Surrogate-model predictions for possibly hypothetical materials (not calculations):

| formula | space group | system | functional | result |
|---|---|---|---|---|
| Sr₁₂GeTe₄As₂Se₇ | Pna2₁ | temperature: 300 | ML-r²SCAN+rVV10 | mean lattice thermal conductivity with one isotope of each element at 300 K by the Boltzmann equation in r2SCAN 1.7 W/(m K) |
| La₂HfO₅ | Cmc2₁ | - | ML-DFT-r2SCAN | mean lattice thermal conductivity with one isotope of each element at 300 K by the Boltzmann equation in r2SCAN 4 W/(m K) |
| Ba₂BiFeO₅ | P2₁/c | temp. 300 K | ML-r²SCAN+U | isotopically pure lattice thermal conductivity 1.6 W/(m K) |
| BaSr(SO₃)₂ | C2/c | - | ML-DFT-r2SCAN | mean lattice thermal conductivity with one isotope of each element at 300 K by the Boltzmann equation in r2SCAN 1.4 W/(m K) |
| KBe2PH2 | Cmcm | at 300 K | ML-DFT-r2SCAN | isotopically pure lattice thermal conductivity 5 W/(m K) |
| K2CuNbSe4 | Fddd | at 300 K | ML-r²SCAN+rVV10 | isotopically pure lattice thermal conductivity 0.7 W/(m K) |
| AuInCr₄O₈ | F-43m | temp. 300 K | ML-DFT-r2SCAN | isotopically pure lattice thermal conductivity 5 W/(m K) |
| C₁₁H₁₀Br₂O₂ | P-1 | temp. 300 K | ML-DFT-r2SCAN | isotopically pure lattice thermal conductivity 1.3 W/(m K) |
| RaVNbSe₄ | Pbcm | - | ML-DFT-r2SCAN | mean lattice thermal conductivity with one isotope of each element at 300 K by the Boltzmann equation in r2SCAN 2.1 W/(m K) |
| CuHfSnO₅ | P2₁2₁2₁ | - | ML-r²SCAN+rVV10 | mean lattice thermal conductivity with one isotope of each element at 300 K by the Boltzmann equation in r2SCAN 4 W/(m K) |
| MgUAl₂O₇ | Pbcm | temp. 300 K | ML-DFT-r2SCAN | isotopically pure lattice thermal conductivity 5 W/(m K) |
| Li₃GaAs₂ | Ibam | - | ML-r²SCAN+rVV10 | mean lattice thermal conductivity with one isotope of each element at 300 K by the Boltzmann equation in r2SCAN 2.5 W/(m K) |
| CaMnPO₆ | Cmcm | temp. 300 K | ML-r²SCAN+U | isotopically pure lattice thermal conductivity 5 W/(m K) |
| WMo₃Te₄Se₄ | P3m1 | temp. 300 K | ML-r²SCAN+rVV10 | isotopically pure lattice thermal conductivity 26 W/(m K) |
| Sr3Zr2O7 | I4/mmm | - | ML-r²SCAN+rVV10 | mean lattice thermal conductivity with one isotope of each element at 300 K by the Boltzmann equation in r2SCAN 2.4 W/(m K) |
| CuSeO3·2H2O | P212121 | at 300 K | ML-DFT-r2SCAN | isotopically pure lattice thermal conductivity 1.8 W/(m K) |
| FeGeTe3 | R-3 | at 300 K | ML-r²SCAN+rVV10 | isotopically pure lattice thermal conductivity 4 W/(m K) |
| MgAl₂Te₄ | R-3m | temp. 300 K | ML-r²SCAN+rVV10 | isotopically pure lattice thermal conductivity 6 W/(m K) |
| Sr₃CeO₆ | R-3 | temp. 300 K | ML-DFT-r2SCAN | isotopically pure lattice thermal conductivity 5 W/(m K) |
| ScPSe₃ | Pnma | temperature: 300 | ML-r²SCAN+rVV10 | mean lattice thermal conductivity with one isotope of each element at 300 K by the Boltzmann equation in r2SCAN 4 W/(m K) |
| AlTaO4 | Cmmm | at 300 K | ML-r²SCAN+U | isotopically pure lattice thermal conductivity 17 W/(m K) |
| Cs₅Te₃ | I4/m | temperature: 300 | ML-r²SCAN+D4 | mean lattice thermal conductivity with one isotope of each element at 300 K by the Boltzmann equation in r2SCAN 0.4 W/(m K) |
| Cs2MgSnTe4 | C2/c | temperature: 300 | ML-DFT-r2SCAN | mean lattice thermal conductivity with one isotope of each element at 300 K by the Boltzmann equation in r2SCAN 0.25 W/(m K) |
| K₃InAg₄Te₄Se₁₂ | P2₁/c | temp. 300 K | ML-r²SCAN+rVV10 | isotopically pure lattice thermal conductivity 0.4 W/(m K) |